Estimated by a model fitted to DFT

When P42/mnm IrO2(100) on Fm-3m K2O(110) is calculated with estimated r²SCAN+rVV10 (remark: this method failed a lab check: work of separation), the work of separation is 2.09 J/m². We ran estimated r²SCAN+rVV10 on a PdCu$_3$ (110)/BaZrO$_3$ (110) stack (remark: this method failed a lab check: work of separation) and found that its work of separation is 1.27 J/m². When a Ru$_4$Si$_3$ (010)/CoSn (10$\bar{1}$0) stack is calculated with estimated r²SCAN+rVV10, the work of separation is 3.19 J/m². We ran estimated r²SCAN+rVV10 on an YZn (110)/NdPdBi (110) stack (remark: this method failed a lab check: work of separation) and found that its work of separation is 2.1 J/m². We ran estimated r²SCAN+rVV10 on a NbTe$_4$ (111)/Ta$_2$N (0001) stack and found that its work of separation is 3 J/m². We ran estimated r²SCAN+rVV10 on a cubic La (111)/SiC (111)B [F$\bar{4}$3m] stack (remark: this method failed a lab check: work of separation) and found that its work of separation is 3.71 J/m². When B-terminated VB$_2$ (0001) with a Pt (111) overlayer is calculated with estimated r²SCAN+rVV10 (remark: this method has passed no lab check, and failed one on pairs that react), the work of separation is 3.75 J/m². When a PdCu$_3$ (100)/Na (100) stack is calculated with estimated r²SCAN+rVV10, the work of separation is 1.45 J/m². We ran estimated r²SCAN+rVV10 on a MgCu$_2$ (100)/ScTaO$_4$ (010) stack (remark: this method failed a lab check: work of separation) and found that its work of separation is 1.46 J/m². When a Hf$_5$Ge$_3$ (10$\bar{1}$1)/TiGe$_2$ (111) stack is calculated with estimated r²SCAN+rVV10, the work of separation is 3.3 J/m². We ran estimated r²SCAN+rVV10 on a Ti$_3$InN (100)/TbHg (110) stack and found that its work of separation is 2.66 J/m². When an AlP (100)/La$_3$TaO$_7$ (100) stack is calculated with estimated r²SCAN+rVV10, the work of separation is 2.02 J/m².